Estimates from a network trained on simulations

ML-r2SCAN+rVV10 with HSE06 band edges gives an orthorhombic YSi(001)/tetragonal PbTiO3(100) Schottky contact, fit 2 (remark: this method failed a lab check) a barrier height ΦBn of 0.2 eV.

ML-r2SCAN and r2SCAN+rVV10 predicts that tetragonal Rb3Be2Cl7 [I-4] has a static dielectric constant of 5.4.

ML-r2SCAN+rVV10 gives Fm-3m PbF2(111) on Ia-3 Gd2O3(110) (remark: this method failed a lab check) a work of separation per unit area of 1.3 J/m2.

ML-DFT (r2SCAN) gives rhombohedral TlAu31S16 [R-3m] a shear elastic modulus of 8 GPa.